ML estimates for known or invented materials (not calculations).

formula & space group & case & theory & formation energy of a close antisite pair [eV] \\
\hline
CrPt3Ga4 intermetallic & P21/m & Cr–Pt antisite pair, charge: 0 & ML-r²SCAN & 0.7 \\
Mg6SnS8 (magnesium tin sulfide) & Fm-3m & Mg–Sn antisite pair, charge: 0 & ML-r²SCAN & 0.8 \\
Cu3Zr intermetallic & Fm-3m & Zr–Cu antisite pair, charge: 0 & ML-r²SCAN & 1.7 \\
V7Sn intermetallic & Fm-3m & Sn–V antisite pair, charge: 0 & ML-r²SCAN & 0.4 \\